Predictions of a model fitted to DFT for real and hypothetical materials:

ML-DD-RSH-CAM gives V(P) in CaSiP2 (space group Fdd2) (remark: further charges may be stable) an acceptor ionization energy (0/−) of 1.46 eV.